Machine-learning estimates, not calculations

α-quartz SiO2, Hf_Si substitutional defect paired with substitutional As on the O site at nearest-neighbour distance | ML-HSE06 | binding energy of the +1 complex 0.88 eV
α-Al2O3 [R-3c], C on the Al sublattice and Br occupying one O site on neighbouring sites | surrogate HSE06 | neutral complex dissociation energy 4.81 eV
3C-SiC, complex of aluminum in place of one silicon atom and an arsenic atom occupying a carbon site | estimated HSE06 | reaction energy gain for Al_Si(0) + As_C(+1) → Al_Si–As_C(+1) 0.38 eV
C [Fd-3m], complex of a F atom occupying a C site and Si in place of one C atom | ML-estimated HSE06 | pair binding energy (F_C(-1) + Si_C(0) → F_C–Si_C(-1)) 2.89 eV
wurtzite GaN [P63mc], Li on the Ga sublattice directly beside the Ni_i defect | ML-HSE06 | pair binding energy at total charge +1 2.62 eV
bixbyite In2O3, As on the O site next to Mg replacing an In atom | surrogate HSE06 | binding energy (attraction positive) for As_O(+3) + Mg_In(-1) → As_O–Mg_In(+2) 2.3 eV
zinc-blende GaAs, nearest-neighbour pair of a single Ga interstitial and Na on the Ga sublattice | ML-predicted HSE06 | energy lowering upon pairing, Na_Ga(-2) + Ga_i(+3) → Na_Ga–Ga_i(+1) 2.75 eV
β-Ga2O3, I at a site normally held by O and F substituting for O side by side | estimated HSE06 | binding energy associated with F_O(+1) + I_O(+3) → F_O–I_O(+4) -0.65 eV
monoclinic HfO2, nearest-neighbour configuration of an extra Li atom between lattice sites and Li at an interstitial site | ML-estimated HSE06 | binding energy (positive if they attract) (Li_i(+1) + Li_i(+1) → Li_i–Li_i(+2)) -0.1 eV
cubic BN, arsenic on the nitrogen site next to an extra, interstitial carbon atom | surrogate HSE06 | binding energy of the complex formed via As_N(0) + C_i(+1) → As_N–C_i(+1) 0.8 eV
wurtzite AlN, Na on Al's site next to interstitial Na | ML-predicted HSE06 | binding energy of the complex formed via Na_Al(-1) + Na_i(+1) → Na_Al–Na_i(0) 1.17 eV
zinc-blende ZnSe [F-43m], C_Se-Hf_Zn pair | ML-HSE06 | binding energy (positive if they attract) (between neutral defects) 4.57 eV
rutile GeO2, Ga at an O site next to a Hf atom occupying a Ge site | ML-estimated HSE06 | charge-conserving binding energy for Ga_O(+1) + Hf_Ge(0) → Ga_O–Hf_Ge(+1) 0.19 eV
zinc-blende SiGe, Ni_i defect and B at a site normally held by Si on neighbouring sites, an ordered alloy | ML-estimated HSE06 | binding energy (positive if they attract) (Fermi level at the conduction band's bottom) 0.19 eV
wurtzite ZnO [P63mc], complex of Be at a Zn site and Mg on the Zn site | estimated HSE06 | binding energy of the +1 complex 0 eV
rutile TiO2 [P42/mnm], V_O defect and Cl occupying one O site on neighbouring sites | estimated HSE06 | binding energy (positive if they attract) (Cl_O(+3) + v_O(+2) → Cl_O–v_O(+5)) 0.22 eV
diamond cubic Si [Fd-3m], Zn substituting for Si paired with a N atom at an interstitial site | ML-predicted HSE06 | E_B (neutral) 1.73 eV
fluorite CaF2, Mg substituting for Ca directly beside Nb substituting for Ca | estimated HSE06 | binding energy for Mg_Ca(0) + Nb_Ca(+1) → Mg_Ca–Nb_Ca(+1) 0.17 eV
germanium, nearest-neighbor pair of manganese in place of one germanium atom and substitutional chlorine on the germanium sublattice | surrogate HSE06 | neutral-state association energy 1.59 eV
hexagonal La2O3, 1NN complex of the As_La substitutional defect with one Se atom in place of a host O atom | ML-HSE06 | binding energy for E_F pinned at mid-gap 1.34 eV
2H-MoS2 [P63/mmc], Cl substituting for S paired with Zn substituting for Mo at nearest-neighbour distance | ML-HSE06 | neutral-state association energy 1.88 eV
rhombohedral LaAlO3 [R-3c], I on the O sublattice directly beside substitutional Li on the La site | estimated HSE06 | binding energy (positive if they attract) (I_O(+3) + Li_La(0) → I_O–Li_La(+3)) 2.73 eV
crystalline InGaZnO4, with Ga and Zn ordered in rows, B on In's site next to La on Ga's site | ML-predicted HSE06 | binding energy (Fermi level at the valence band's top) 0.74 eV
zinc-blende ZnS, nearest-neighbor pair of Si replacing a S atom and Na in place of one Zn atom | surrogate HSE06 | neutral-state association energy 1.29 eV
β-Si3N4, hafnium replacing a silicon atom paired with sulfur in place of one nitrogen atom | ML-predicted HSE06 | energy gain upon Hf_Si(0) + S_N(+1) → Hf_Si–S_N(+1) 0.1 eV
Hf0.5Zr0.5O2 in hafnia's polar orthorhombic form, with Hf and Zr in alternate (001) planes, Mn_i defect immediately neighbouring a vacant O site | ML-predicted HSE06 | pair binding energy (v_O(+1) + Mn_i(0) → v_O–Mn_i(+1)) 1.2 eV
ceria (CeO2) [Fm-3m], vacancy of Ce next to interstitial Li | ML-predicted HSE06 | defect-pair binding energy for v_Ce(0) + Li_i(+1) → v_Ce–Li_i(+1) 1.4 eV
zinc-blende InP, As on the In sublattice and the Na-on-In substitution side by side | ML-HSE06 | binding energy of the neutral pair 2.35 eV
rutile SnO2 [P42/mnm], single Na interstitial as a nearest neighbour of the Si-on-O substitution | ML-estimated HSE06 | binding energy (positive if they attract) (Si_O(0) + Na_i(+1) → Si_O–Na_i(+1)) 0.39 eV
bixbyite Sc2O3, nearest-neighbour pair of a single Zr atom replacing Sc and the Li_Sc substitutional defect | estimated HSE06 | association energy for Li_Sc(+1) + Zr_Sc(+1) → Li_Sc–Zr_Sc(+2) -0.02 eV